Neural-network predictions for possibly hypothetical materials (not first-principles results):

glassy As₃₃Ge₁₄Se₅₃ / ML-HSE (remark: a learned potential made the glass) / estimated E_gap (excl. tail states) 2.15 eV
glassy Si₀.₄₇Al₀.₃₉Ta₀.₁₄O₁.₈₇₅ / ML-HSE (remark: a learned potential made the glass) / estimated bandgap with tail states 5.12 eV
glassy As₁₂Sb₁₉Si₁₁Te₅₈ / ML-HSE (remark: a learned potential made the glass) / estimated E_gap (excl. tail states) 1.43 eV
glassy S₅₃Te₄₇ / ML-HSE (remark: a learned potential made the glass) / estimated E_gap (excl. tail states) 1.49 eV